Estimated by a model fitted to DFT

{"formula": "alpha-SnO", "sg": "P4/nmm", "case": "C on Sn's site next to Sc on Sn's site", "xc": "ML-predicted HSE06", "binding energy of the complex (positive means attraction) for neutral defects [eV]": 0.72}
{"formula": "wurtzite ZnO", "sg": "P63mc", "case": "vacancy of O next to interstitial Ni", "xc": "ML-estimated HSE06", "remark": "shallow levels aren't counted", "transition level ε(+1/+2) measured from the VBM [eV]": 1.24}
{"formula": "2H-molybdenum disulfide", "case": "F-Na pair (Fᵢ–Na(Mo))", "xc": "ML-estimated HSE06", "remark": "shallow levels aren't counted", "transition level ε(-3/-2) measured from the VBM [eV]": 1.26}
{"formula": "alpha-alumina", "sg": "R3̄c", "case": "H-Ni pair (Hᵢ–Ni(Al))", "xc": "ML-estimated HSE06", "binding energy of the complex (positive means attraction) for Ni(Al)⁺¹ + Hᵢ⁺¹ -> (Ni(Al)–Hᵢ)⁺² [eV]": -0.25}
{"formula": "rhombohedral LaAlO3", "sg": "R-3c", "case": "Mn on Al's site next to Sr on La's site", "xc": "ML-estimated HSE06", "binding energy of the complex (positive means attraction) for Mn(Al)⁻¹ + Sr(La)⁻¹ -> (Mn(Al)–Sr(La))⁻² [eV]": -0.1}
{"formula": "wurtzite gallium nitride", "case": "Hf-Ca pair (HfGa–CaGa)", "xc": "ML-predicted HSE06", "binding energy of the complex (positive means attraction) for neutral defects [eV]": 3.28}
{"formula": "monoclinic ZrO2", "sg": "P21/c", "case": "As on Zr's site next to Mg on Zr's site", "xc": "ML-predicted HSE06", "binding energy of the complex (positive means attraction) for As(Zr)⁻¹ + Mg(Zr)⁻² -> (As(Zr)–Mg(Zr))⁻³ [eV]": 0}
{"formula": "anatase titanium dioxide", "case": "Ti-vacancy-assisted migration of Ti-site Zn, -6 charge state", "xc": "ML-estimated r²SCAN", "migration barrier [eV]": 2.03}
{"formula": "CaF2", "sg": "Fm-3m", "case": "Al on Ca's site next to interstitial Co", "xc": "surrogate HSE06", "binding energy of the complex (positive means attraction) for Al(Ca)⁻¹ + Coᵢ⁻¹ -> (Al(Ca)–Coᵢ)⁻² [eV]": 0.75}
{"formula": "HfO2", "sg": "P21/c", "case": "W migration by the interstitial mechanism, monoclinic, charge +6", "xc": "surrogate r²SCAN", "migration barrier [eV]": 2.43}
{"formula": "C", "sg": "Fd-3m", "case": "Si on C's site next to interstitial F", "xc": "ML-estimated HSE06", "remark": "shallow levels aren't counted", "transition level ε(-1/0) measured from the VBM [eV]": 0.77}
{"formula": "zinc blende indium phosphide", "sg": "F4̄3m", "case": "P-La pair (PIn–LaIn)", "xc": "ML-HSE06", "binding energy of the complex (positive means attraction) for La(In)⁰ + P(In)⁺¹ -> (La(In)–P(In))⁺¹ [eV]": 0.29}
{"formula": "zinc blende ZnSe", "sg": "F4̄3m", "case": "Li-Cd pair (Liᵢ–Cd(Zn))", "xc": "ML-estimated HSE06", "binding energy of the complex (positive means attraction) for neutral defects [eV]": 0.11}
{"formula": "rhombohedral yttrium oxyfluoride", "case": "Y-vacancy-assisted migration of Y-site Zr, -2 charge state", "xc": "ML-estimated r²SCAN", "migration barrier [eV]": 3.33}
{"formula": "α-quartz germanium dioxide", "case": "diffusion of interstitial Mn, +1 charge state", "xc": "ML-predicted r²SCAN", "migration barrier [eV]": 0.32}
{"formula": "h-BN", "sg": "P63/mmc", "case": "As on N's site next to La on B's site", "xc": "ML-HSE06", "remark": "shallow levels aren't counted", "transition level ε(+2/+3) measured from the VBM [eV]": 0.34}